Estimated by a model fitted to DFT

Q: What does ML-predicted r²SCAN+rVV10 give for Pnma YAlO3(001) on R-3c NdAlO3(11-20)?
A: The work of separation is 3.41 J/m².

Q: What does ML-predicted r²SCAN+rVV10 give for body-centered cubic Nb(111) covered by cubic AuZn(100)?
A: The work of separation is 3.71 J/m².

Q: What does ML-predicted r²SCAN+rVV10 give for hexagonal La(0001) covered by monoclinic Ni$_{5}$Ge$_{3}$(100)?
A: The work of separation is 3.16 J/m².

Q: What does ML-predicted r²SCAN+rVV10 give for a Re(0001)/O-terminated PtCoO$_{2}$(0001) stack (remark: this method has passed no lab check, and failed one on pairs that react)?
A: The work of separation is 3.8 J/m².